Learned estimates of DFT results for known or invented materials (not calculations)

Formula & Symmetry & Theory & ε_2^inter(0.5 eV) \\
\hline
Zn14Ag3Pd3 & C2/m & ML-DFT (r2SCAN) & 101 \\
Sr3Cu2Sn2P4 & P-3m1 & ML-r2SCAN+rVV10 & 0.364 \\
Sc5Rh4Bi & P4/mmm & ML-DFT (r2SCAN) & 81 \\
Zn4NiMo4Pd3Au & R-3m & ML-DFT (r2SCAN) & 83 \\
In3S & I4/mmm & ML-r2SCAN+rVV10 & 33.1 \\
Ba6La3Te2As8Pt5 & Imm2 & ML-r2SCAN+rVV10 & 10.3 \\
HfZr2O2AuCo3 & Amm2 & ML-DFT (r2SCAN) & 31.8 \\
Cu6ScAl5 & C2/m & ML-DFT (r2SCAN) & 59 \\
Ta3C2 & P-3m1 & ML-DFT (r2SCAN) & 42.5 \\
YSc2P3 & P-3m1 & ML-DFT (r2SCAN) & 1.04 \\
Ir3GaC2 & Pmma & ML-DFT (r2SCAN) & 44.7 \\
TiSbBi2 & R-3m & ML-DFT (r2SCAN) & 55 \\